Neither calculated nor measured, every value below is a machine-learned model's estimate of what the named method would find. Some random noise has been added.

System: a single Hf interstitial at the plane of contact between Nb6C5 and Si(111) (remark: an idealized interface); functional: ML-estimated r2SCAN meta-GGA; best-site segregation energy: -2.5 eV.
For the Cl_i defect at the Ti3Pd5/Si(110) interface (remark: an idealized interface), ML-estimated r2SCAN meta-GGA gives the segregation energy as about -3.2 eV.
In this work, the best-site segregation energy (interface minus semiconductor interior) for the Sr5Ge3/Si(110) heterointerface hosting one Ru atom in an interstitial position (remark: an idealized interface) at the ML-estimated r2SCAN meta-GGA level is -2.82 eV.
In ML-estimated HSE06 hybrid DFT, the binding energy (positive if they attract) (between neutral defects) associated with W_i–Au_i in cassiterite (tin(IV) oxide) is 1.8 eV.
The value we adopt for the ML-estimated r2SCAN meta-GGA work of adhesion (energy per area to part the interface into relaxed surfaces, leaving the impurity where the energy is lower) of an overlayer of Mg(0001) on CaF2(111) with 1.0e15 atoms/cm² of C at the buried interface (remark: not checked against measurements) is about 0.6 J/m².
This section concerns substitutional niobium neighboring substitutional tellurium (NbGe–TeGe) in diamond-cubic germanium (Fd$\bar{3}$m, cubic), whose binding energy (positive if they attract) (between neutral defects) in ML-estimated HSE06 hybrid DFT is about 1.12 eV.
Note that the ML-estimated HSE06 hybrid DFT binding energy (positive if they attract) (between neutral defects) for C on Ge's site next to interstitial Au in diamond-cubic Ge (Fd-3m) is 0.5 eV.
Q: What is the ML-estimated r2SCAN meta-GGA dopant segregation energy (best interface site relative to the semiconductor interior, negative if the interface is preferred) for an interstitial C atom in the interfacial region of CaBi2/Si(100) (remark: an idealized interface)? A: -2.3 eV.
The value we adopt for the ML-estimated HSE06 hybrid DFT binding energy (positive if they attract) (between neutral defects) of Zn on Ge's site next to interstitial C in diamond-cubic Ge (Fd-3m) is 1.10 eV.
